Estimates, from a fitted model

Columns: ML-estimated band gap energy [eV]; ML-estimated shear modulus G [gigapascals]; ML-estimated hardness [GPa]; ML-estimated formation energy [eV/atom]; ML-estimated Debye temperature [K]
Yb2.4Dy0.6Bi5O12 (I-43m, No. 217), 2.9, 38.8, 4.85, -2.26, 282
LiZn0.95Cd0.05P, 2.0, 54, 6.3, -0.65, 482
Cs2EuF6K, 4.8, 16.5, 2.08, -3.47, 219
CeZn2.5Mg0.5P3, 0.58, 40.7, 4.48, -0.79, 334
CsPbBr2.64Cl0.36, 2.4, 7.5, 0.406, -1.45, 123
Ge2Sb1.75Bi0.25Te4Se, 0.55, 19.5, 0.80, -0.22, 184
GaZn3.87Sn1.13S7, 2.7, 25.2, 3.05, -0.85, 288
AgLaO7V2, 2.4, 27.2, 4.38, -2.51, 311
AsCa2N3, 3.2, 60, 7.5, -0.85, 510
Fe0.03Zn0.97S, 3.5, 32.0, 2.17, -1.03, 340
CsCeZnSe3 (Cmcm), 2.4, 12.9, 1.57, -1.67, 166
Co2Se3 (Fdd2), 0.34, 44.0, 4.29, -0.36, 318
Dy3NdSe6, 1.5, 32.0, 2.63, -2.12, 233
BaCu2S4Zn, 1.7, 27.0, 2.46, -0.99, 285
Cl2HTb, 5.3, 19.6, 1.79, -2.03, 242
Cs3Bi1.72Sb0.28Br9 (P-3m1, No. 164), 2.5, 7.1, 0.55, -1.35, 122
BaCaOS, 3.9, 32.9, 3.40, -2.74, 297
Ba0.8Sr0.2BrI, 5.2, 11.8, 0.58, -2.34, 153
GaN0.97Sb0.03, 2.6, 111, 15.4, -0.66, 608
Cl4Dy4O3, 2.6, 29.9, 3.32, -3.17, 260
Cs2FeSnBr6, 2.0, 8.1, 0.82, -1.36, 137
Cu3Mo15O17, 1.0, 61, 8.7, -1.45, 402
ScTl0.99Ag0.01Se2, 0.9, 25.8, 1.71, -1.37, 207
Ba2ZnO0.06Se2.94, 2.7, 22.9, 1.99, -1.86, 207